Estimates for ideal, clean interfaces

| formula | method | remark | work of separation [J/m²] |
|---|---|---|---|
| cubic ZrRu(100)/hexagonal TaS2(0001) interface | surrogate r2SCAN+rVV10 | - | 3.4 |
| Cmme Pb2OClF(010) on I4/mcm KN3(112) | surrogate r2SCAN+rVV10 | - | 0.3 |
| B2 HoMg(100)/orthorhombic BaZnF4(110) interface | surrogate r2SCAN+rVV10 | this method failed a lab check: work of separation | 2.8 |
| rock-salt PaN(111)/rhombohedral KLaS2(10-14) interface | surrogate r2SCAN+rVV10 | this method failed a lab check: work of separation | 1.2 |
| AlB2-type YbSi2(11-20)/cubic SrZrO3(100) interface | surrogate r2SCAN+rVV10 | this method failed a lab check: work of separation | 1.4 |
| trigonal SiTe2(0001)/cubic GaP(100) interface | surrogate r2SCAN+rVV10 | this method failed a lab check: work of separation | 0.3 |
| tetragonal SnO(001)/tetragonal SrTiN2(001) interface | surrogate r2SCAN+rVV10 | - | 0.5 |
| hexagonal Tb(10-10)/α-Ti3AlC2(0001) interface | surrogate r2SCAN+rVV10 | - | 2.9 |
| cubic FeCo(110)/trigonal La2O2Se(0001) interface | surrogate r2SCAN+rVV10 | this method failed a lab check: work of separation | 1.3 |
| 1T-PtTe2(0001)/α-BaCu2S2(101) interface | surrogate r2SCAN+rVV10 | this method failed a lab check: work of separation | 0.4 |
| orthorhombic FeAl3Si2(001)/fcc Ni(111) interface | surrogate r2SCAN+rVV10 | - | 4.1 |
| cubic HfC(100)/tetragonal CuGaS2(110) interface | surrogate r2SCAN+rVV10 | this method failed a lab check: work of separation | 0.9 |
| fcc Pd(111)/hexagonal LiPd(0001) interface | surrogate r2SCAN+rVV10 | - | 3.8 |
| cubic Cu3Au(111)/tetragonal Nb3B2(111) interface | surrogate r2SCAN+rVV10 | - | 3.8 |
| rhombohedral Pt2Te3(0001)/fluorite CaF2(111) interface | surrogate r2SCAN+rVV10 | this method failed a lab check: work of separation | 0.3 |
| cubic ScPt3(100)/chalcopyrite AgInTe2(001) interface | surrogate r2SCAN+rVV10 | this method failed a lab check: work of separation | 2.3 |
| half-Heusler YNiSb(110)/orthorhombic GeSe(100) interface | surrogate r2SCAN+rVV10 | - | 1.1 |
| α-Pt2Si(100)/tetragonal PbTiO3(100) interface | surrogate r2SCAN+rVV10 | this method failed a lab check: work of separation | 1.3 |
| R-3m RbSmO2(10-14) on P-3m1 La2O3(0001) | surrogate r2SCAN+rVV10 | - | 0.9 |
| monoclinic TaSe3(10-2)/rhombohedral Ge4As2Te7(0001) interface | surrogate r2SCAN+rVV10 | this method failed a lab check: work of separation | 0.2 |
| C49 ZrSi2(010)/orthorhombic Hf3AlN(001) interface | surrogate r2SCAN+rVV10 | - | 3.5 |
| hexagonal HfB2(0001)/cubic ZnSe(110) interface | surrogate r2SCAN+rVV10 | this method failed a lab check: work of separation | 2.6 |
| TaN(10-11) [P-6m2]/orthorhombic CaZrO3(100) interface | surrogate r2SCAN+rVV10 | this method failed a lab check: work of separation | 2.7 |
| cubic MgAu(110)/cubic ZnSe(110) interface | surrogate r2SCAN+rVV10 | this method failed a lab check: work of separation | 0.8 |